Within ML-DFT (r2SCAN), the (201) face of Sc₃Co₄Cu₂In₃ (space group P2₁/m) is found to have a surface energy of 1.52 J/m².
An arsenic atom occupying a sulfur lattice site (As_S) in Ag₆TeS₂ (space group C2/c) (growth conditions giving the lowest defect formation energy) was studied in ML-r2SCAN+rVV10 with HSE06 band edges (remark: further charges may be stable), where its formation energy with Fermi level in mid gap equals 0.88 eV.
amorphous Ta₀.₆₅Sc₀.₃₅O₂.₁₅ was studied in ML-DFT (r2SCAN) (remark: a learned potential made the glass), where its static dielectric constant equals 19.3.
The (110) face of FeNi₅Zn₄ (space group P4/mmm) was studied in an ML model of the study of adsorption in HSE06+D4 (starting from r2SCAN+rVV10's structures), where its adsorption energy of O by HSE06+D4 equals -0.22 eV.
Within ML-hybrid DFT (HSE06), the (011̄) face of Sr₂CoB₆O₁₂ (space group P1̄) (from the bulk band edges) is found to have an ionization potential of 6.41 eV.
Within ML-DFT (r2SCAN), the Ru host with Mg solute at T = 650 K is found to have a free energy of segregation to grain boundaries of -0.57 eV.
NiAl2TiO6 (space group R3) was studied in ML-DFT (r2SCAN), where its electronic permittivity by r2SCAN equals 4.55.
Within ML-r2SCAN+rVV10, the Hf(0001)/single-layer SnS junction is found to have a unrelaxed work of separation of 4.50 J/m².